Crystal & Space group & Method & Modulus of rigidity (G) [GPa] \\
\hline
monoclinic Ta$_{2}$VTi$_{6}$ & C2/m & ML-DFT (r2SCAN) & 47 \\